{"compound": "CuAu(101) on AlN(11−20) (wurtzite structure)", "method": "ML-r²SCAN+rVV10 with HSE06 band edges", "Schottky barrier height for electrons [eV]": 3.21}
{"compound": "interface between titanium nitride (001) and SrO-ended strontium titanate (001)", "method": "ML-r²SCAN+rVV10 with HSE06 band edges", "Schottky barrier height for electrons [eV]": 0.08}
{"compound": "interface between thallium (0001) and BaO-ended barium stannate (001)", "method": "ML-r²SCAN+rVV10 with HSE06 band edges", "Schottky barrier height for electrons [eV]": -0.14}
{"compound": "interface between indium (101) and lithium gallate (100)", "method": "ML-r²SCAN+rVV10 with HSE06 band edges", "Schottky barrier height for electrons [eV]": 1.55}
{"compound": "interface between copper (111) and La-ended lanthanum oxyorthosilicate (010)", "method": "ML-r²SCAN+rVV10 with HSE06 band edges", "Schottky barrier height for electrons [eV]": 2.51}
{"compound": "Ru(0001) on YF3(010) (β-YF3 structure)", "method": "ML-r²SCAN+rVV10 with HSE06 band edges", "Schottky barrier height for electrons [eV]": 3.81}
{"compound": "Ru(0001) on Cu2O(111) (cuprite structure)", "method": "ML-r²SCAN+rVV10 with HSE06 band edges", "Schottky barrier height for electrons [eV]": 1.00}
{"compound": "interface between iron (110) and lithium phosphate (010)", "method": "ML-r²SCAN+rVV10 with HSE06 band edges", "Schottky barrier height for electrons [eV]": 3.86}
{"compound": "interface between palladium (001) and Al2SiO5 (001)", "method": "ML-r²SCAN+rVV10 with HSE06 band edges", "Schottky barrier height for electrons [eV]": 4.09}
{"compound": "interface between CuAu (101) and lead fluoride (110)", "method": "ML-r²SCAN+rVV10 with HSE06 band edges", "Schottky barrier height for electrons [eV]": 2.61}
{"compound": "interface between hafnium (0001) and potassium bromide (001)", "method": "ML-r²SCAN+rVV10 with HSE06 band edges", "Schottky barrier height for electrons [eV]": 1.40}
{"compound": "Ga(010) on WO3(001) (monoclinic tungsten trioxide structure)", "method": "ML-r²SCAN+rVV10 with HSE06 band edges", "Schottky barrier height for electrons [eV]": 0.07}